Rough figures, taken from calculations and perturbed at random.

The approximate PBE0 functional places the association energy (Mg_Hf[0] + Sc_Hf[-] -> (Mg_Hf–Sc_Hf)[-], positive means attraction) for a pair made of a scandium atom occupying a hafnium lattice site and a magnesium atom occupying a hafnium lattice site (Sc_Hf–Mg_Hf) in ordered Hf0.5Zr0.5O2 (Pc, ordered alloy phase) (remark: the host may rearrange around Mg_Hf(0)) at 0.95 eV.
Question: For a pair made of a germanium atom occupying a silicon lattice site and a gallium atom occupying a silicon lattice site (Ge_Si–Ga_Si) in alpha-quartz silica, what is the trap level Et − Ev (+/0) in approximate PBE0? Answer: 0.87 eV.
Density functional theory with approximate HSE06 puts the association energy (neutral pair from neutral constituents, positive means attraction) for a pair made of a substitutional gallium dopant and a substitutional arsenic dopant (Ga_Ge–As_Ge) in germanium (Ge) at about 0.88 eV.
The association energy (neutral pair from neutral constituents, positive means attraction) that approximate HSE06 assigns to a pair made of a native carbon interstitial and a magnesium atom occupying a silicon lattice site (C_i–Mg_Si) in 4H-silicon carbide (P63mc) (remark: Mg_Si–C_i can rearrange into a lower defect) is about 3.1 eV.
